In place of calculations or measurements, all entries below give a machine-learned model's estimate of what the named method would yield. Some random noise has been added.

Our ML-estimated HSE06 estimate of the total binding energy (fully separated minus clustered, neutral charge states throughout) for a monovacancy with two B and one Sb substituted in its first shell in Si (Fd-3m) is 2.92 eV.
We report the ML-estimated r2SCAN relaxed separation work for GaN(10-10) (wurtzite structure) coated with AgMg(110), with B at an areal density of 14.2 nm^-2 at the boundary (remark: not checked against measurements) as 1.6 J/m2.
When an extra Co atom between lattice sites at the plane of contact between NbNi3 and Ge(111) (remark: an idealized interface) is treated with ML-estimated r2SCAN, the interface segregation energy (lowest-energy interface site minus semiconductor bulk site) is -1.6 eV.
Estimated interstitial detachment energy (cost of moving the added interstitial far from the cluster, all species neutral) for silicon containing the Pt_i defect attached to a single Bi3V defect (ML-estimated HSE06): 1.50 eV.
Property: interfacial work of separation (both surfaces relaxed, impurity retained by the one that binds it more strongly); system: Pd(111) on corundum-type In2O3(11-20) with 3.3 F atoms per square nanometre trapped beneath the film (remark: this method failed a lab check: a work of adhesion's change between two substrates); ML-estimated r2SCAN+rVV10 value: 1.9 J/m².
Going by ML-estimated HSE06, the pairing energy (isolated neutral defects minus neutral pair, positive if bound) for F occupying one O site and the H_i defect side by side in LaAlO3 (R-3c) should be about 0.7 eV.
What does ML-estimated r2SCAN give for the segregation energy (energy change on moving the dopant from inside the semiconductor to its most stable interface site) of C at a site normally held by Ge where Ta2Ni (relaxed from COD 1524530) meets Ge(001) (remark: an idealized interface)? -2.5 eV.
In the ML-estimated HSE06 description of Zr at an interstitial site directly beside O substituting for Si in Si (Fd-3m), the neutral binding energy (referenced to the two isolated neutral defects, positive if pairing is favoured) is about 2.85 eV.
We consider the B2Mg2V complex in Si (Fd-3m), for which the ML-estimated HSE06 full dissociation energy (cost of separating the cluster into a vacancy and individual dopants, all neutral) is 4.2 eV.
In this work, the pair binding strength (energy by which the neutral pair lies below its separate neutral constituents) for H occupying one O site directly beside interstitial N in BeO (P63mc) at the ML-estimated HSE06 level is about 5.1 eV.
Next is an interface between TaSi2 and Ge(110) containing Pt at an interstitial site (remark: an idealized interface), where ML-estimated r2SCAN puts the best-site segregation energy (interface minus semiconductor interior) at about -2.8 eV.
Density functional theory with ML-estimated r2SCAN puts the segregation energy per dopant atom for interstitial Al at the Sn/Ge(001) interface (remark: an idealized interface) at -2.3 eV.
